Approximate values from a learned model for possibly hypothetical materials (not calculations):

Formula; Space group; System; Theory; Remark; Result
VW5C4; C2/m; -; ML-r2SCAN; -; predicted electronic band gap 0.00 eV
SrAlCoTe4Mo2Rh; No. 216; -; ML-HSE06; -; predicted electronic band gap 0.23 eV
Y4Ni3Ga; No. 25; -; ML-r2SCAN; -; ωp 3.14 eV
(2-1-12) Li2Sc6S9 surface; No. 162; -; ML-r2SCAN; -; E_vac − EF 3.59 eV
(001) LaTaO4 surface; No. 13; from the bulk band edges; ML-HSE06; -; ionisation energy 7.94 eV
Ag3Zn gate on amorphous Al2O3; -; -; ML-r2SCAN; a learned potential made the glass; rigid work of separation 0.64 J/m²
Na4CdFe3(PO4)4; No. 2; -; ML-r2SCAN+U; without LO-TO splitting; maximum zone-center phonon frequency (no LO-TO splitting) 1134 cm⁻¹
(110) Li8LaMn surface; No. 99; -; ML-RPBE; -; DFT-RPBE N2 adsorption energy -1.52 eV
(0001) KMgBr3 surface; No. 194; from the bulk band edges; ML-r2SCAN+rVV10; -; ionisation energy 6.72 eV
ScPtGa4; No. 63; -; ML-r2SCAN; -; formation enthalpy -0.62 eV/atom
amorphous Ti43Ta32Si25 oxide; -; -; ML-r2SCAN; a learned potential made the glass; energy of formation -2.89 eV/atom
NaNd2FeO6; No. 8; neutral missing Na atom, at the Na-rich extreme; ML-r2SCAN; -; E_f 4.16 eV
cubic TiN(100) on a L12 NbRh3(100) substrate; -; -; ML-r2SCAN+rVV10; this method failed a lab check; work of separation per unit area 2.96 J/m²
ordered WSe1.5S0.5; No. 139; -; ML-r2SCAN+rVV10; without LO-TO splitting; maximum zone-center phonon frequency (no LO-TO splitting) 419 cm⁻¹
BaGaAlO4; No. 173; missing Ba atom, at the defect's most favorable μ limit; ML-r2SCAN with HSE06 band edges; further charges may be stable; defect formation energy at mid-gap 1.87 eV
CoSi2(111) contact to WSe2 monolayer; -; -; ML-r2SCAN+rVV10 with HSE06 band edges; this method failed a lab check; φBn 1.49 eV
KNaFe2Mo4O16; P-3m1; -; ML-r2SCAN+U; -; average electron effective mass 10.3 m0
(131) LaCu2Au surface; No. 63; -; ML-r2SCAN; -; r²SCAN adsorption energy of OH -1.87 eV
BaLaRhHfO6; No. 4; -; ML-r2SCAN; -; predicted electronic band gap 1.88 eV
amorphous Ge36Zn16Te48; -; -; ML-r2SCAN with HSE06's shift; "a learned potential made the glass; this method failed a lab check"; predicted Tauc gap 0.56 eV
Hf13.7Y11.6Si8.4Zr6.4O30.5N29.3 glass; -; -; ML-r2SCAN+rVV10; a learned potential made the glass; modulus of elasticity in tension 137 GPa
body-centered cubic Na(100) on an orthorhombic VB(010) substrate; -; -; ML-r2SCAN+rVV10; this method failed a lab check; work of separation per unit area 1.16 J/m²
PbTiO3/Ba0.5Sr0.5Zr0.25Hf0.75O3 on Ba0.5Sr0.5TiO3(001); -; -; an ML model of a dielectric-dependent hybrid + spin-orbit coupling; this method failed a lab check; valence band offset (PbTiO3 relative to Ba0.5Sr0.5Zr0.25Hf0.75O3) 1.51 eV
Na-doped ZrO2 glass (12 cation % Na); -; -; ML-r2SCAN+rVV10; a learned potential made the glass; modulus of elasticity in tension 127 GPa